These calculated values have been blurred a little, so none is exact

approximate DFT (r2SCAN) run on Y3Al5O12 (#230), Ru interstitial migration, garnet, q=+4, unpaired electrons: 2 (remark: In r2SCAN a form with the displaced host atom further from the guest, or the host further rearranged, lies up to 0.2 eV below the lowest compact form) finished: barrier to long-range migration in three dimensions = 2.06 eV